Surrogate-model predictions

rhombohedral LiTaO3, Mn_i in the +1 charge state
functional: estimated r2SCAN
kinetic barrier to long-range diffusion: 1.27 eV

Al2O3, Te atom at an interstitial site carrying total charge +6, θ-phase
functional: estimated r2SCAN
diffusion barrier: 3.11 eV

rutile SnO2 (P42/mnm), C on O's site next to Ga on Sn's site
functional: estimated HSE06
binding energy with the Fermi level at the conduction band's bottom: 0.8 eV

m-ZrO2, complex of niobium replacing a zirconium atom and interstitial potassium
functional: ML-predicted HSE06
binding energy with the Fermi level at the host's own trapped hole's level: -0.02 eV

zinc-blende AlAs, C interstitial with charge +2
functional: ML-estimated r2SCAN
hopping barrier for long-range diffusion: 1.08 eV

germanium, single Cl atom replacing Ge paired with P on the Ge sublattice at nearest-neighbour distance
functional: ML-predicted HSE06
reaction energy gain for Cl_Ge(-1) + P_Ge(+1) → Cl_Ge–P_Ge(0): 1.29 eV

rutile GeO2 (P42/mnm), nearest-neighbor pair of Se on the O site and a N atom occupying an O site
functional: ML-predicted HSE06
association energy for N_O(+2) + Se_O(+2) → N_O–Se_O(+4): 1.61 eV

beta-Ga2O3 (C2/m), Ga_O-K_i pair
functional: ML-HSE06
remark: shallow levels aren't counted
position of the +5/+4 level above the VBM: 0.88 eV

monoclinic HfO2, Cd at a site normally held by Hf and interstitial Cu side by side
functional: ML-predicted HSE06
remark: shallow levels aren't counted
-1/-3 thermodynamic level below the CBM: 0.44 eV

alpha-SnO (P4/nmm), Al_Sn substitution next to Ti in place of one Sn atom
functional: ML-predicted HSE06
remark: shallow levels aren't counted
location of ε(0/-1) above the valence band edge: 0.31 eV

LaAlO3, S(i)(0), rhombohedral
functional: estimated r2SCAN
activation energy for migration: 1.24 eV

α-quartz SiO2, P_Si-K_i pair
functional: ML-estimated HSE06
remark: shallow levels aren't counted
thermodynamic charge transition level (+2/0) from the valence band: 4.36 eV

Sc2O3, -3 state of substitutional Sb on the Sc sublattice diffusing with a Sc vacancy, bixbyite
functional: surrogate HSE06
migration enthalpy: 2.5 eV

rutile TiO2, Sr_Ti substitution beside La replacing a Ti atom
functional: ML-predicted HSE06
remark: shallow levels aren't counted
ε(+1/0) − E_V: 0.49 eV

hafnon, HfSiO4, nearest-neighbour pair of the Al-on-Hf substitution and Sr at a site normally held by Hf
functional: ML-HSE06
remark: shallow levels aren't counted
transition level for 0/-1 relative to the VBM: 0.84 eV

zinc-blende ZnS (F-43m), one Cl atom in an interstitial position in the first coordination shell of C at an interstitial site
functional: estimated HSE06
complex binding energy for total charge 0: 1.38 eV

wurtzite BeO (P63mc), Ta substituting for Be beside a Na atom occupying a Be site
functional: ML-HSE06
binding energy of the neutral pair: 7.09 eV

diamond cubic Si (Fd-3m), Al on Si's site next to interstitial vanadium (V, which isn't a vacancy)
functional: ML-predicted HSE06 hybrid DFT
remark: shallow levels aren't counted
ε(+/0) − Ev: 0.88 eV

h-BN (P63/mmc), Na occupying one B site in the first coordination shell of the B_N substitutional defect
functional: estimated HSE06
remark: shallow levels aren't counted
transition level above valence band (+3/+2): 0.4 eV

SiGe, ordered as zinc blende (the real alloy is random), substitutional H on the Si site directly beside Mg at a site normally held by Si
functional: ML-predicted HSE06
stabilization energy of the pair in H_Si(-1) + Mg_Si(-2) → H_Si–Mg_Si(-3): 0.2 eV

GaAs (F-43m), W migration by the interstitial mechanism, zinc-blende, charge 0
functional: ML-r2SCAN
energy barrier for diffusion (excluding formation): 1.28 eV

ceria (CeO2), Al substituting for Ce directly beside the O vacancy
functional: surrogate HSE06
remark: shallow levels aren't counted
thermodynamic +1/0 level above the valence band: 3.03 eV

SiC (F-43m), N migration by the vacancy mechanism, 3C, on Si's site, paired with a vacancy of Si, charge +1
functional: ML-estimated HSE06
migration barrier: 7.39 eV

beta-Si3N4 (P63/m), nearest-neighbour pair of Al substituting for Si and the Na-on-Si substitution
functional: ML-estimated HSE06
energy lowering upon pairing, Al_Si(-1) + Na_Si(0) → Al_Si–Na_Si(-1): 0.4 eV